These calculated values have been blurred a little, so none is exact

Calculations on a nearest-neighbor C(Si)–N(C) pair in β-carborundum with approximate HSE06 hybrid DFT yield an association energy (positive means attraction) for neutral pair from neutral constituents of 0.41 eV.